# Machine-learning estimates for known or invented materials (not first-principles results)

amorphous B38Al33Mg20Si9 oxynitride with 10% N was studied in ML-r2SCAN (remark: a learned potential made the glass), where its dielectric constant κ (static) equals 6.6. a-Ga12O28S33Si27 was studied in ML-HSE06 (remark: a learned potential made the glass), where its predicted band gap excluding tail states equals 4.2 eV. Mg2AgAu2 (space group #12) was studied in ML-PBEsol, where its shear modulus of elasticity equals 31 GPa. Within ML-r2SCAN+rVV10 with HSE06 band edges, a RuSe2(100)/hexagonal CuAlO2(10-10) heterostructure is found to have a VBO (RuSe2 relative to CuAlO2) of 0.3 eV. Within ML-r2SCAN, the Pd–Cu antisite pair in Pd5CuZn4 (space group #123) (charge: 0) is found to have a site-exchange energy for two neighboring atoms of 0.4 eV. a-Si0.63Ti0.27La0.1OxNy (N/(N+O) = 0.23) was studied in an ML model of a learned potential, where its ρ equals 3.3 g/cc. a Cu2ZnGeSe4(101)/ThO2(110) heterostructure was studied in ML-r2SCAN+rVV10 with HSE06 band edges, where its VBO (Cu2ZnGeSe4 relative to ThO2) equals 2.2 eV. Within ML-HSE06, bismuth on the oxygen site in ZnCO3 (space group #167) (remark: further charges may be stable) is found to have a (+1/0) CTL above the VBM of 2.9 eV. Within ML-r2SCAN+rVV10 with HSE06 band edges, Rh(110)/monolayer Bi2Se3 (remark: this method failed a lab check) is found to have a Schottky barrier Φn of -0.5 eV. Within ML-RPBE, the (100) surface of SrY3Si4 (space group P21/m) is found to have an energy of hydrogen adsorption with the revised Perdew–Burke–Ernzerhof (RPBE) functional of -0.4 eV. Within ML-r2SCAN, Ba6Zn11Ga6Bi3Au6 (space group #157) is found to have an E_f of -0.5 eV per atom. Sb(0001) on top of Ta2O5(111) was studied in ML-r2SCAN+rVV10 (remark: this method failed a lab check), where its reversible work per unit area to separate the interface into two free surfaces equals 0.3 J m⁻². Ra3Si2Ge4O15 (space group #62) was studied in ML-r2SCAN, where its αV/3 at 300 K equals 7 ppm/°C. ScGaO3 (space group P63/mmc) was studied in ML-r2SCAN (remark: without LO-TO splitting), where its ω_max(Γ) equals 730 1/cm. Within ML-r2SCAN+rVV10, Be(0001) on Sn-ended Zr2SnC(0001) (211 MAX structure) (remark: this method failed a lab check) is found to have a reversible work per unit area to separate the interface into two free surfaces of 2.1 J m⁻². Within ML-r2SCAN+rVV10, Zn2Ti3Se8 (space group #198) is found to have an E_f of -1.1 eV per atom. Within ML-r2SCAN, quasi-harmonic to first order, TcCuAl2 (space group #225) is found to have an αV/3 at 300 K (r2SCAN) of 10 ppm/°C. Within ML-r2SCAN+rVV10, CsCuRuCl6 (space group #5) is found to have an E_f of -1.1 eV per atom. AgBeAuO4 (space group P1) was studied in ML-r2SCAN+rVV10, where its conduction-band effective mass equals 1.4 m₀. A neutral O vacancy in MnFeGaO4 (space group Imma) (O-rich) was studied in ML-r2SCAN, where its formation enthalpy equals 4.5 eV. Boron on the carbon site in AlC2P (space group #122) was studied in ML-r2SCAN with HSE06 band edges (remark: further charges may be stable), where its (0/-1) CTL above the VBM equals 0.9 eV. Within ML-r2SCAN, a-In0.6Al0.22Sn0.18O1.59 (remark: a learned potential made the glass) is found to have a dielectric constant κ (static) of 14. Ag8SeBr6 (space group #148) was studied in ML-r2SCAN, where its conduction-band effective mass equals 0.22 m₀. The (011) surface of As2S6O21 (space group P-1) (from the bulk band edges) was studied in ML-HSE06, where its valence band maximum below the vacuum level equals 9.9 eV. Within ML-r2SCAN, Na2YCrS4 (space group #10) is found to have a conduction-band effective mass of 1.2 m₀. Within ML-r2SCAN, SrLiTi4HgN7 (space group #1) is found to have a conduction-band effective mass of 1.2 m₀. Within an ML model of the study of adsorption in HSE06+D4 (starting from r2SCAN's structures), the (102) surface of Ca2ScRu2 (space group #139) is found to have an adsorption energy of hydrogen from HSE06 with the D4 dispersion correction of -1.1 eV. Within ML-r2SCAN, Ba3Sr6Y3Nb7O31 (space group #7) is found to have a shear modulus of elasticity of 74 GPa. Zn3P2(100) covered by TaNi3(010) was studied in ML-r2SCAN+rVV10 with HSE06 band edges (remark: this method failed a lab check), where its Schottky barrier Φn equals 0.8 eV. Ta4Ti2Ni2P3 (space group #87) was studied in ML-r2SCAN, where its shear modulus of elasticity equals 121 GPa. Within ML-r2SCAN+rVV10, Li2YSbS4 (space group Imma) is found to have an αV/3 at 300 K of 23 ppm/°C. Within ML-r2SCAN, the (01-15) surface of Nb2V2Mo4W9 (space group #167) is found to have a work function Φ of 4.2 eV.